Estimates for ideal, clean interfaces

Crystal	Method	Separation work [J m⁻²]
P63/mmc Hf(0001) on P63/mcm Hf5Si3(10-10)	ML-r2SCAN+rVV10	4.04